amorphous Ba52As24Se24 (at.%)
functional: ML-r²SCAN+rVV10
remark: a learned potential made the glass
density (d): 5.10 g cm⁻³

La3Ga5O12 (Ia-3d)
functional: ML-DFT (r2SCAN)
average electron effective mass: 0.39 mₑ

Zn(10-10)/1L WSe2 junction
functional: ML-r²SCAN+rVV10 with HSE06 band edges
remark: this method failed a lab check
Schottky barrier Φ_n: 0.88 eV

Ni6H24N4O8 (P-1)
functional: ML-hybrid DFT (HSE06)
estimated band gap: 3.82 eV